Calculated results with some random noise added

| Compound | System | Theory | Neutral binding energy [eV] |
|---|---|---|---|
| ferroelectric orthorhombic HfO2 | one Zr atom in place of a host Hf atom adjacent to Si substituting for Hf | approximate HSE06 | 0.39 |